Estimates for ideal, clean interfaces

Q: What does estimated r2SCAN+rVV10 give for hexagonal CrSb(10-10) grown on tetragonal Ni3P(110)?
A: The work of separation is 1.9 J/m².